# ML estimates for real and hypothetical materials

amorphous Zn61W16Ga12In11 oxide by ML-r2SCAN+rVV10 (remark: a learned potential made the glass) => Young's modulus 81 GPa
glassy Si$_{16}$Ta$_{84}$ by ML-r²SCAN (remark: a learned potential made the glass; the modulus is about 15% above a fully relaxed glass's) => Young's modulus 171 GPa
glassy Fe$_{68}$Nb$_{14}$Si$_{11}$Ta$_{7}$ by ML-r²SCAN (remark: a learned potential made the glass; the modulus is about 15% above a fully relaxed glass's) => Young's modulus 150 GPa
Ge$_{13}$P$_{15}$Te$_{72}$ glass by ML-r2SCAN+rVV10 (remark: a learned potential made the glass) => Young's modulus 20.6 GPa
amorphous Hf68Al17Si15 oxide by ML-r2SCAN+rVV10 (remark: a learned potential made the glass) => Young's modulus 137 GPa
amorphous Si70N25Al5 oxide by ML-r2SCAN+rVV10 (remark: a learned potential made the glass) => Young's modulus 69 GPa
Si$_{0.58}$Sr$_{0.42}$O$_{x}$N$_{y}$ glass (N/(N+O) = 0.68) by ML-r2SCAN+rVV10 (remark: a learned potential made the glass) => Young's modulus 102 GPa
Al$_{0.53}$Si$_{0.31}$B$_{0.16}$O$_{1.655}$ glass by ML-r2SCAN+rVV10 (remark: a learned potential made the glass) => Young's modulus 91 GPa
Ge$_{28}$S$_{34}$W$_{38}$ glass by ML-r2SCAN+rVV10 (remark: a learned potential made the glass) => Young's modulus 89 GPa
Ge$_{15}$In$_{46}$P$_{39}$ glass by ML-r2SCAN+rVV10 (remark: a learned potential made the glass) => Young's modulus 58 GPa
amorphous Sn53Mg23Cr15Ag9 oxide by ML-r2SCAN+rVV10 (remark: a learned potential made the glass) => Young's modulus 114 GPa
amorphous La41Nb25Hf21Te13 oxide by ML-r2SCAN+rVV10 (remark: a learned potential made the glass) => Young's modulus 80 GPa